README: all listed values are machine-learned estimates of what the stated method would give and should not be cited as calculations or measurements. Some random noise has been added.

Based on ML-predicted r2SCAN+rVV10, the interfacial work of separation (both surfaces relaxed, impurity retained by the one that binds it more strongly) for TiAl-ended Ti3AlC(111) (antiperovskite type) covered first with a sheet density of 8.3e14 B atoms per cm² and then with Nb(110) (remark: this method has passed no lab check, and failed one on pairs that react) is estimated at 5.0 J m⁻².
[ML-predicted r2SCAN+rVV10] The interfacial work of separation for Cu(111) in contact with MgF2(100) (rutile type) across an interface containing 9.5 B atoms per square nanometre (remark: this method failed a lab check: a work of adhesion's change between two substrates) is 0.4 J m⁻².
In ML-predicted r²SCAN, the work of separation associated with a layer of Ga(010) on a substrate of ZrO2(110) (polar orthorhombic hafnia structure) with O impurities at 9.0e14 cm⁻² sandwiched between them (remark: not checked against measurements) is 2.1 J m⁻².
Evaluating the relaxed separation energy per unit area for the Mo(110)/HfO2(001) (tetragonal zirconia structure) boundary decorated with 6.3e14 atoms/cm² of O (remark: not checked against measurements) with ML-predicted r²SCAN gives 1.65 J m⁻².
For Bi(0001) on La2O3(0001) (A-type sesquioxide type) with 13.3 atoms/nm² of F between them (remark: not checked against measurements), we find the ML-predicted r²SCAN relaxed separation work to be 1.3 J m⁻².
For the film-substrate work of separation (including relaxation, with the impurity remaining on the surface where it is more stable) of the Ni(111)/Ta-ended TaN(0001) (ε-TaN structure) junction incorporating F at 0.38 monolayer coverage (remark: this method has passed no lab check, and failed one on pairs that react), ML-predicted r2SCAN+rVV10 yields 1.84 J m⁻².
The ML-predicted r2SCAN+rVV10 prediction for the relaxed separation work of HfSi2(101) (C49 type) covered first with 0.75 ML of O and then with Al(111) (remark: this method has passed no lab check, and failed one on pairs that react) is 0.9 J m⁻².
The ML-predicted r2SCAN+rVV10 functional places the film-substrate work of separation (including relaxation, with the impurity remaining on the surface where it is more stable) for Co(0001) on TiC(110) (rock salt type) with 0.40 ML of H between them (remark: this method has passed no lab check, and failed one on pairs that react) at 3.46 J m⁻².
The relaxed separation energy per unit area obtained with ML-predicted r2SCAN+rVV10 for the Ta(110)/Ti-ended Ti2AlN(0001) (211 MAX type) boundary decorated with 5.2e14 atoms/cm² of O (remark: this method has passed no lab check, and failed one on pairs that react) is 4.0 J m⁻².
The ML-predicted r2SCAN+rVV10 number for the work of separation after relaxation of Ag(111)/ZrO2(-111) (baddeleyite structure) with 0.94 ML of F between film and substrate (remark: this method failed a lab check: a work of adhesion's change between two substrates) is 1.1 J m⁻².
ML-predicted r²SCAN predicts the work of separation (relaxed separated slabs minus the joined interface, per unit area, with the impurity on its preferred side) for Sn(100) in contact with Hf-ended SrHfO3(101) (orthorhombic perovskite type) across an interface containing O impurities at 6.0e14 cm⁻² (remark: not checked against measurements) to be 1.26 J m⁻².
The ML-predicted r²SCAN number for the work of separation (relaxed, with the impurity staying on whichever surface gives the lower energy) of TaN(110) (rock salt structure) covered first with Al at 1.67 monolayer coverage and then with K(110) (remark: not checked against measurements) is 1.0 J m⁻².
ML-predicted r2SCAN+rVV10 puts the relaxed separation energy per unit area for the Mo(110)/AlPO4(10-12) (berlinite type) boundary decorated with C at 1/2 monolayer coverage (remark: this method failed a lab check: a work of adhesion's change between two substrates) at 0.7 J m⁻².
